Estimated by a model fitted to DFT

Formula, Case, Method, Remark, Result
beta-Ga2O3, single Cr interstitial adjacent to substitutional Si on the Ga site, surrogate HSE06, shallow levels aren't counted, E_C − ε(+2/+1) 0.84 eV
rutile GeO2, Fe on Ge's site next to Se on O's site, ML-predicted HSE06, shallow levels aren't counted, transition level below conduction band (0/-1) 1.84 eV